Machine-learning estimates, not calculations

At the ML-predicted r2SCAN+rVV10 level, a tetragonal manganese aluminum (201)/cubic copper(100) stack shows a work of separation of 3 J/m².

At the ML-predicted r2SCAN+rVV10 level, a hexagonal zirconium diboride (10-11)/rhombohedral bismuth(01-12) stack shows a work of separation of 1.8 J/m².

According to ML-predicted r2SCAN+rVV10, a cubic tetrairon nitride (111)/cubic Pd13Te3(111) stack has a work of separation of 3.5 J/m².

According to ML-predicted r2SCAN+rVV10, C2/m MnPS3(001) on Pnnm InS(010) has a work of separation of 0.2 J/m².

At the ML-predicted r2SCAN+rVV10 level, a cubic rhodium(111)/cubic lithium telluride (110) stack (remark: this method failed a lab check: work of separation) shows a work of separation of 1.4 J/m².

At the ML-predicted r2SCAN+rVV10 level, a cubic SrHg(100)/rhombohedral Ba3As2O8(01-12) stack (remark: this method failed a lab check: work of separation) shows a work of separation of 0.9 J/m².

According to ML-predicted r2SCAN+rVV10, a cubic lanthanum tristannide (100)/orthorhombic diniobium carbide (100) stack has a work of separation of 2.8 J/m².

According to ML-predicted r2SCAN+rVV10, a cubic NbRh3(100)/tetragonal AlInP2(100) [zincblende (110)] stack (remark: this method failed a lab check: work of separation) has a work of separation of 3.6 J/m².